Ti4CaMg [P4/mmm] by ML-r2SCAN → unscreened intraband plasma energy 2.62 eV
orthorhombic InPdSnZn [#47] by ML-r2SCAN → unscreened intraband plasma energy 7.37 eV
hexagonal AlAuMg4Ti2 [#187] by ML-r2SCAN → unscreened intraband plasma energy 2.57 eV
triclinic AlAu16In7Sc24 [#2] by ML-r2SCAN → unscreened intraband plasma energy 2.03 eV
Ca3CoPt [Pmmn] by ML-r2SCAN → unscreened intraband plasma energy 2.18 eV
PrCuGe2 [Cmcm] by ML-r2SCAN → unscreened intraband plasma energy 3.58 eV
Nb2RhSi [P4bm] by ML-r2SCAN → unscreened intraband plasma energy 4.08 eV
Zr2NbC2 [C2/m] by ML-r2SCAN → unscreened intraband plasma energy 3.39 eV
rhombohedral BaLa4Te5 [#166] by ML-r2SCAN+rVV10 → unscreened intraband plasma energy 3.72 eV
orthorhombic Ni12Si7SrY [#38] by ML-r2SCAN → unscreened intraband plasma energy 2.89 eV
tetragonal Ni3U [#107] by ML-r2SCAN → unscreened intraband plasma energy 1.91 eV
trigonal FePtRhTi [#157] by ML-r2SCAN → unscreened intraband plasma energy 3.66 eV
trigonal C2Ge2NbS3 [#156] by ML-r2SCAN → unscreened intraband plasma energy 3.01 eV
orthorhombic Ge3Nb12P [#47] by ML-r2SCAN → unscreened intraband plasma energy 3.25 eV
Ti4Ir5Pt5Rh2 [P-62m] by ML-r2SCAN → unscreened intraband plasma energy 3.52 eV
orthorhombic As2Ge2Ti5 [#64] by ML-r2SCAN → unscreened intraband plasma energy 1.82 eV
rhombohedral As16In15Pd [#166] by ML-r2SCAN+rVV10 → unscreened intraband plasma energy 1.89 eV
tetragonal GaV3 [#123] by ML-r2SCAN → unscreened intraband plasma energy 2.56 eV
tetragonal FeGa2Mn [#123] by ML-r2SCAN → unscreened intraband plasma energy 3.39 eV
tetragonal AgAu2Ga [#123] by ML-r2SCAN → unscreened intraband plasma energy 8.10 eV
rhombohedral Fe2La20P8Si9Sn3 [#148] by ML-r2SCAN+rVV10 → unscreened intraband plasma energy 1.11 eV
tetragonal Al12BMn3 [#83] by ML-r2SCAN → unscreened intraband plasma energy 3.01 eV
Ti3GaAl2 [P4/mmm] by ML-r2SCAN → unscreened intraband plasma energy 4.65 eV
monoclinic C3Fe2Y2 [#12] by ML-r2SCAN → unscreened intraband plasma energy 1.95 eV